Provenance: each value below was estimated by a machine-learned model emulating the named method, and none was calculated or measured. Some random noise has been added.

For a system consisting of substitutional Sb on the Si site at the buried interface of Zr5Ge3-covered Si (001) (remark: an idealized interface), the ML-predicted r²SCAN segregation energy (best interface site versus semiconductor bulk, negative values favour pile-up) is -0.85 eV.
With exchange and correlation described by ML-predicted r²SCAN, the bulk-to-interface transfer energy (dopant energy at the best interface site minus that in the semiconductor) for a substitutional Mg atom at the interface that SiGe3 (001) forms with Hf0.7Ga0.3O1.85 (remark: an idealized interface; a learned potential made the glass) is about -0.7 eV.
Note that the ML-predicted r²SCAN segregation energy (final minus initial energy as the dopant leaves the semiconductor interior for the best interface site) for the RhSi/Si (001) interface with one In atom in place of a host Si atom (remark: an idealized interface) is about -1.99 eV.
Going by ML-predicted r²SCAN, the segregation energy for a single Ta interstitial at the interface of La3Se4 on Ge (001) (remark: an idealized interface) should be about -1.50 eV.
The segregation energy (negative when the best interface site is more stable than a site inside the semiconductor) obtained with ML-predicted r²SCAN for a single Cr interstitial located at the Si (110)/Sb (arsenic type) boundary (remark: an idealized interface) is about -0.20 eV.
